Machine-learning estimates, not calculations

Br on F moving with a neighbouring V_F [+1] in CaF2 (fluorite-type) was studied in estimated r2SCAN, where its rate-limiting migration barrier equals 1.84 eV.